Task: estimate the ML-r2SCAN+rVV10 with HSE06 band edges result for the 1L-Sb2Te3/V (110) interface (remark: this method failed a lab check).
Answer: electron barrier height -0.18 eV

Task: estimate the ML-r2SCAN+rVV10 with HSE06 band edges result for the 1L-BiOBr/Ta (111) interface (remark: this method failed a lab check).
Answer: electron barrier height -0.71 eV

Task: estimate the ML-r2SCAN+rVV10 with HSE06 band edges result for the 1L-Bi2Se3/NiAl (110) interface (remark: this method failed a lab check).
Answer: electron barrier height -0.71 eV

Task: estimate the ML-r2SCAN+rVV10 with HSE06 band edges result for the 1L-MoSSe (S side down)/TiN (110) interface (remark: this method failed a lab check).
Answer: electron barrier height 0.31 eV

Task: estimate the ML-r2SCAN+rVV10 with HSE06 band edges result for monolayer HfSe2 on Mg(0001) (remark: this method failed a lab check).
Answer: electron barrier height 0.19 eV

Task: estimate the ML-r2SCAN+rVV10 with HSE06 band edges result for the 1L-BiOCl/Ti (0001) interface (remark: this method failed a lab check).
Answer: electron barrier height 0.70 eV

Task: estimate the ML-r2SCAN+rVV10 with HSE06 band edges result for monolayer ZrSe2 on MoSi2(110) (remark: this method failed a lab check).
Answer: electron barrier height 0.28 eV

Q: What does ML-r2SCAN+rVV10 with HSE06 band edges give for the 1L-WSe2/1T-TaSe2 interface (remark: this method failed a lab check)?
A: The electron barrier height is 1.43 eV.